compound, space group, method, mean electron effective mass [m_e]
F4 Mn1 Na1, Cmc2_1, ML-r²SCAN+U, 5.3
Co5 Na1 S12 Sn1 Zn2, P1, ML-r2SCAN meta-GGA, 1.59